Estimates from a network trained on simulations for materials that may not exist (not simulated directly)

Calculations on CsWNSe2 (space group Pbcm) with ML-HSE yield an optical permittivity ε_opt of 5.21.